Estimates for ideal, clean interfaces

NiAl(110)–PbWO4(001) interface by surrogate r2SCAN+rVV10 (remark: this method failed a lab check: a work of adhesion's change between two substrates) => work of separation 0.7 J/m²
P-6m2 InSe(0001) on I-42d SiO2(001) by surrogate r2SCAN+rVV10 => work of separation 0.5 J/m²